# Output of a DFT surrogate for possibly hypothetical materials

a BaMoO3(100) [Pm-3m] contact on yttrium platinum antimonide (110) [F-43m] was studied in ML-r²SCAN+rVV10 with HSE06 band edges (remark: this method failed a lab check), where its n-type SBH equals 0.9 eV.
amorphous Al46Se30Zn24 oxide was studied in ML-r2SCAN (remark: a learned potential made the glass), where its ε_s equals 9.
amorphous B72Al28 oxide was studied in ML-r²SCAN+rVV10 (remark: a learned potential made the glass), where its formation energy relative to the pure elements equals -2.7 eV/atom.
A La atom occupying a Zr lattice site in t-zirconia (in the growth that favours it most) was studied in ML-r²SCAN with HSE06 band edges (remark: further charges may be stable), where its formation energy for E_F in the middle of the band gap equals 0.8 eV.
Ga2In3Sc5S15 [P-1] was studied in ML-r²SCAN+rVV10, where its predicted electronic band gap equals 1.8 eV.
Within ML-r2SCAN, amorphous aluminum-silicon-boron (6 at.% Al, 75 at.% Si and 19 at.% B) (remark: a learned potential made the glass) is found to have a density (d) of 3.8 g/cc.
The (01-12) surface plane of ZnTiO3 (zinc metatitanate) [R-3] was studied in an ML model of the study of adsorption in HSE06+D4 (starting from r²SCAN's structures), where its HSE06+D4 adsorption energy of hydrogen equals 0.2 eV.
Y2Mn12P7 [P-6] was studied in ML-r2SCAN, where its enthalpy of formation equals -0.7 eV/atom.
Rh8Pt7Pd3Bi36Ba14 [P-1] was studied in ML-r²SCAN+rVV10, where its shear modulus μ equals 23 GPa.
Mo3Zr2Ge4 [P21/c] was studied in ML-r2SCAN, where its shear modulus μ equals 88 GPa.
amorphous Zn70Ga19Sn11 oxide was studied in ML-r²SCAN+rVV10 (remark: a learned potential made the glass), where its E-modulus equals 101 GPa.
Within ML-r²SCAN+rVV10, La6Sb5As [C2/m] is found to have an enthalpy of formation of -1.6 eV/atom.
Cd2OS [I-42d] (temperature: 300) was studied in ML-r2SCAN, where its κ_L (avg., isotopically pure, 300 K, r2SCAN-BTE) equals 6 W m-1 K-1.
The (10-1) surface of Hg3Be2S5 [P21] was studied in ML-r2SCAN, where its ionization energy equals 6.1 eV.
ThNaLiF6 [Cmc21] was studied in ML-r2SCAN, where its static ε_r equals 10.
Within ML-r2SCAN, Al16Rh19Si26 [C2] is found to have a predicted electronic band gap of 0.0 eV.
Within an ML model of a dielectric-dependent hybrid + SOC, β-Al0.75In0.5Ga0.75O3/β-Al1.25In0.5Ga0.25O3 on β-In0.25Ga1.75O3(−201) (remark: this method failed a lab check) is found to have a band offset VBM(first layer) − VBM(second layer) of 0.2 eV.
amorphous Zr-Nb-Si-O (cation ratio Zr:Nb:Si = 56:29:15) was studied in ML-r²SCAN+rVV10 (remark: a learned potential made the glass), where its formation energy relative to the pure elements equals -3.3 eV/atom.
Within ML-r²SCAN with HSE06 band edges, MgB2 on O-terminated diamond(001) (remark: this method failed a lab check) is found to have an n-type SBH of 3.8 eV.
calcium peroxide (001) [I4/mmm] grown on tetracalcium trialuminate (100) [I-43m] was studied in ML-r²SCAN+rVV10 with HSE06 band edges, where its band offset VBM(film) − VBM(substrate) equals 0.4 eV.
Within ML-G0W0 from HSE06 with spin-orbit coupling, GaMg2AgS4 [Pmn21] is found to have a predicted electronic band gap of 4.2 eV.
Within ML-r²SCAN+rVV10 with HSE06 band edges, a PrMg(100) [Pm-3m] contact on silver hexafluorotantalate (001) [P42/mcm] (remark: this method failed a lab check; 4f levels left out) is found to have an n-type SBH of 0.7 eV.
potassium zinc fluoride (110) [Pm-3m] on a barium stannate (110) [Pm-3m] substrate was studied in ML-r²SCAN+rVV10 (remark: this method failed a lab check), where its work of separation equals 2.4 J/m².
YGa6 on AlGaN2(0001) was studied in ML-r2SCAN, where its interface energy per unit area equals 1.0 J/m².